Predictions of a model fitted to DFT for possibly hypothetical materials

LiSi3BP4 [Pbcm] by ML-HSE06 -> estimated bandgap 1.55 eV
Al24.5Si15.7O43N16.7 glass by an ML model of a learned potential -> mass density ρ_m 2.82 g/cc
La2Te3 [C2/m], (51-1) surface, from the bulk band edges by ML-HSE06 -> VBM depth below vacuum 5.29 eV
AgSr2(AsO4)3 [C2/c] by ML-r2SCAN -> B_0 59 GPa
CsLaAu4 [P4/nbm] by ML-r2SCAN -> plasma energy 3.54 eV
Si1−xGex (x = 0.9375)/Si1−xGex (x = 0.71875) interface grown on Si0.25Ge0.75(001) by ML-HSE06 with spin–orbit coupling (remark: this method failed a lab check) -> band offset CBM(second layer) − CBM(first layer) -0.08 eV
Ca6Mg12Zn13Pt12 [Fmm2] by ML-r2SCAN -> plasma energy 3.70 eV
B2Rh2SnPO2 [P4mm] by ML-r2SCAN -> estimated bandgap 0.00 eV
ordered AgIn0.5Ga0.5Se2 [P1], tin atom occupying a gallium lattice site (SnGa) by ML-DD-RSH-CAM (remark: further charges may be stable) -> (0/-) charge transition level above the VBM 1.75 eV
gallium-germanium-selenium glass (28 at.% Ga, 12 at.% Ge and 60 at.% Se) by ML-r²SCAN+D3 (remark: a learned potential made the glass) -> formation energy E_f -0.48 eV atom⁻¹
Be3As2 [Ia-3], (111) surface by ML-r2SCAN -> VBM depth below vacuum 4.67 eV
Na0.5Ag0.5SbO3/NaTaO3 on SrTiO3(001) by an ML model of a dielectric-dependent hybrid with spin–orbit coupling (remark: this method failed a lab check) -> band offset VBM(first layer) − VBM(second layer) 0.97 eV